BaPb2Si3O9 [C2/c], Pb on Ba's site; ML-DD-RSH-CAM (remark: further charges may be stable); E(+1/0) - E<sub>VBM</sub> 1.39 eV
LuVO<sub>4</sub> (lutetium orthovanadate) [P2<sub>1</sub>/c, no. 14], Cl substitutional on O; ML-r2SCAN with HSE06 band edges (remark: further charges may be stable); E(+1/0) - E<sub>VBM</sub> 3.23 eV
GaAlAs2 [R3m], As on Ga's site; ML-HSE06 (remark: further charges may be stable); E(+1/0) - E<sub>VBM</sub> 0.95 eV
Ag<sub>2</sub>CdGeTeSe<sub>3</sub> [Cm, no. 8], Zn substitutional on Te; ML-HSE06 (remark: further charges may be stable); E(+1/0) - E<sub>VBM</sub> 0.41 eV
Mg<sub>3</sub>Te<sub>2</sub>Se [Cc, no. 9], F substitutional on Te; ML-r2SCAN+rVV10 with HSE06 band edges (remark: further charges may be stable); E(+1/0) - E<sub>VBM</sub> 2.41 eV
CaIrF6 [Fm-3m], interstitial F; ML-HSE06 (remark: further charges may be stable); E(+1/0) - E<sub>VBM</sub> 0.12 eV
Ba<sub>3</sub>(ScO<sub>3</sub>)N [P6<sub>3</sub>/mmc, no. 194], O-on-N antisite defect; ML-HSE06 (remark: further charges may be stable); E(+1/0) - E<sub>VBM</sub> 2.05 eV
ZnGeO<sub>3</sub> (zinc metagermanate) [R-3, no. 148], N substitutional on O; ML-r2SCAN with HSE06 band edges (remark: further charges may be stable); E(+1/0) - E<sub>VBM</sub> 1.16 eV
Y<sub>2</sub>Si<sub>2</sub>O<sub>7</sub> (yttrium pyrosilicate) [P2<sub>1</sub>/c, no. 14], Si-on-Y antisite defect; ML-DD-RSH-CAM (remark: further charges may be stable); E(+1/0) - E<sub>VBM</sub> 6.01 eV
ScGa<sub>2</sub>N<sub>3</sub> (scandium gallium nitride) [Cmc2<sub>1</sub>, no. 36], Ga vacancy; ML-DD-RSH-CAM (remark: further charges may be stable); E(+1/0) - E<sub>VBM</sub> 1.78 eV
SrCuSbSeS<sub>2</sub> [Pmn2<sub>1</sub>, no. 31], S vacancy; ML-HSE06 (remark: further charges may be stable); E(+1/0) - E<sub>VBM</sub> 0.70 eV
LiCu<sub>2</sub>AlO<sub>4</sub> (lithium copper aluminum oxide) [I-42m, no. 121], Sm substitutional on Cu; ML-r2SCAN with HSE06 band edges (remark: further charges may be stable; 4f levels left out); E(+1/0) - E<sub>VBM</sub> 2.01 eV
Sr<sub>2</sub>CaAl<sub>2</sub>P<sub>4</sub> (strontium calcium aluminum phosphide) [C2/m, no. 12], Al-on-Ca antisite defect; ML-r2SCAN+rVV10 with HSE06 band edges (remark: further charges may be stable); E(+1/0) - E<sub>VBM</sub> 1.10 eV
Sr2MgMoO6 [Fm-3m], O vacancy; ML-r2SCAN with HSE06 band edges (remark: further charges may be stable); E(+1/0) - E<sub>VBM</sub> 3.36 eV
antifluorite lithium oxide, Ni substitutional on Li; ML-r2SCAN with HSE06 band edges (remark: further charges may be stable); E(+1/0) - E<sub>VBM</sub> 3.61 eV
C5H12N2O [C2/c], Mg on C's site; ML-r2SCAN with HSE06 band edges (remark: further charges may be stable); E(+1/0) - E<sub>VBM</sub> 1.72 eV
LaLuTi<sub>2</sub>O<sub>7</sub> (lanthanum lutetium titanium oxide) [P2<sub>1</sub>, no. 4], Sc substitutional on La; ML-r2SCAN with HSE06 band edges (remark: further charges may be stable); E(+1/0) - E<sub>VBM</sub> 0.81 eV
Rh<sub>2</sub>Ge<sub>3</sub>S<sub>3</sub> [R-3, no. 148], As substitutional on S; ML-r2SCAN with HSE06 band edges (remark: further charges may be stable); E(+1/0) - E<sub>VBM</sub> 0.01 eV
Sr<sub>2</sub>CaSi<sub>2</sub>O<sub>7</sub> [C2/c, no. 15], O vacancy; ML-HSE06 (remark: further charges may be stable); E(+1/0) - E<sub>VBM</sub> 3.09 eV
KNaLiBaInTe3 [P3m1], Na on Te's site; ML-HSE06 (remark: further charges may be stable); E(+1/0) - E<sub>VBM</sub> 1.25 eV
CdGa<sub>4</sub>As<sub>4</sub>S [R3m, no. 160], As vacancy; ML-r2SCAN+rVV10 with HSE06 band edges (remark: further charges may be stable); E(+1/0) - E<sub>VBM</sub> 0.76 eV
Bi<sub>2</sub>Ti<sub>2</sub>O<sub>7</sub> (bismuth pyrotitanate) [C2/m, no. 12], vanadium substitutional on Ti; ML-r2SCAN with HSE06 band edges (remark: further charges may be stable); E(+1/0) - E<sub>VBM</sub> 2.51 eV
CuAs10 [P-1], As vacancy; ML-r2SCAN+rVV10 with HSE06 band edges (remark: further charges may be stable); E(+1/0) - E<sub>VBM</sub> 0.17 eV
ordered Zr<sub>0.5</sub>Ti<sub>0.5</sub>O<sub>2</sub> [P2/c, no. 13], Al substitutional on Zr; ML-DD-RSH-CAM (remark: further charges may be stable); E(+1/0) - E<sub>VBM</sub> 1.33 eV
Ca<sub>9</sub>Sc<sub>2</sub>In<sub>7</sub>N<sub>15</sub> (calcium scandium indium nitride) [P6<sub>3</sub>/m, no. 176], Ca-on-N antisite defect; ML-DD-RSH-CAM (remark: further charges may be stable); E(+1/0) - E<sub>VBM</sub> 1.71 eV
Na<sub>2</sub>Se (sodium selenide) [Fm-3m, no. 225], As substitutional on Se; ML-r2SCAN+rVV10 with HSE06 band edges (remark: further charges may be stable); E(+1/0) - E<sub>VBM</sub> 0.60 eV
titanite (calcium titanium silicate) [C2/c, no. 15], H in an interstitial position; ML-HSE06 (remark: further charges may be stable); E(+1/0) - E<sub>VBM</sub> 4.01 eV
Ga<sub>4</sub>In<sub>2</sub>O<sub>9</sub> (gallium indium oxide) [P-3c1, no. 165], Fe substitutional on Ga; ML-r2SCAN with HSE06 band edges (remark: further charges may be stable); E(+1/0) - E<sub>VBM</sub> 1.37 eV
Ba<sub>3</sub>Te<sub>2</sub>Se [Cc, no. 9], Te-on-Ba antisite defect; ML-r2SCAN+rVV10 with HSE06 band edges (remark: further charges may be stable); E(+1/0) - E<sub>VBM</sub> 0.65 eV
TlY<sub>3</sub>O<sub>6</sub> (thallium yttrium oxide) [R-3, no. 148], H in an interstitial position; ML-DD-RSH-CAM (remark: further charges may be stable); E(+1/0) - E<sub>VBM</sub> 4.09 eV
CaSeO3 [Pnma], O vacancy; ML-HSE06 (remark: further charges may be stable); E(+1/0) - E<sub>VBM</sub> 1.98 eV
Zn<sub>2</sub>AlS<sub>2</sub>N [Cmc2<sub>1</sub>, no. 36], N-on-S antisite defect; ML-r2SCAN with HSE06 band edges (remark: further charges may be stable); E(+1/0) - E<sub>VBM</sub> 0.35 eV